{"formula": "Cu₇Fe₆Sc₄Ca₂S₁₂O₁₂", "sg": "P1̄", "xc": "ML-r2SCAN+U", "mean linear thermal expansion at 300 K [ppm/K]": 10}
{"formula": "MoSc₄S₈", "sg": "R3̄m", "xc": "ML-r2SCAN, quasi-harmonic to first order", "mean linear thermal expansion at 300 K by r2SCAN [10⁻⁶/K]": 13}
{"formula": "Sn₇Ni₃O₅", "sg": "Pmmm", "xc": "ML-r2SCAN+rVV10, quasi-harmonic to first order", "mean linear thermal expansion at 300 K by r2SCAN [10⁻⁶/K]": 12}
{"formula": "TiSmO₂N", "sg": "P2₁", "xc": "ML-r2SCAN, quasi-harmonic to first order", "mean linear thermal expansion at 300 K by r2SCAN [10⁻⁶/K]": 9}
{"formula": "Zn₉Pd₂La₃", "sg": "Immm", "xc": "ML-r2SCAN, quasi-harmonic to first order", "mean linear thermal expansion at 300 K by r2SCAN [10⁻⁶/K]": 17}
{"formula": "Zr4Ti9SnAuC5", "sg": "P-6m2", "xc": "ML-r²SCAN", "mean linear thermal expansion at 300 K [ppm/K]": 7}
{"formula": "Mo4MgGeC2", "sg": "P-6m2", "xc": "ML-r2SCAN, quasi-harmonic to first order", "mean linear thermal expansion at 300 K by r2SCAN [10⁻⁶/K]": 8}
{"formula": "La3ScGe6P2", "sg": "I-43m", "xc": "ML-r²SCAN", "mean linear thermal expansion at 300 K [ppm/K]": 12}
{"formula": "La5YCo3", "sg": "C2/m", "xc": "ML-r2SCAN, quasi-harmonic to first order", "mean linear thermal expansion at 300 K by r2SCAN [10⁻⁶/K]": 9}
{"formula": "V6MoFe", "sg": "Cmmm", "xc": "ML-r2SCAN, quasi-harmonic to first order", "mean linear thermal expansion at 300 K by r2SCAN [10⁻⁶/K]": 8}
{"formula": "SrCa2Sn", "sg": "Cmcm", "xc": "ML-r2SCAN, quasi-harmonic to first order", "mean linear thermal expansion at 300 K by r2SCAN [10⁻⁶/K]": 18}
{"formula": "Ni₁₂Ga₃Zn₄B₅", "sg": "Cmcm", "xc": "ML-r²SCAN", "mean linear thermal expansion at 300 K [ppm/K]": 12}
{"formula": "Ni₂SmB₂", "sg": "Pnma", "xc": "ML-r2SCAN, quasi-harmonic to first order", "mean linear thermal expansion at 300 K by r2SCAN [10⁻⁶/K]": 9}
{"formula": "Zn₄MgGe", "sg": "F4̄3m", "xc": "ML-r2SCAN, quasi-harmonic to first order", "mean linear thermal expansion at 300 K by r2SCAN [10⁻⁶/K]": 26}
{"formula": "GaInAlCsSb₆", "sg": "P1̄", "xc": "ML-r²SCAN", "mean linear thermal expansion at 300 K [ppm/K]": 12}
{"formula": "GaInSb₂", "sg": "I4̄2d", "xc": "ML-r2SCAN+rVV10", "mean linear thermal expansion at 300 K [ppm/K]": 6}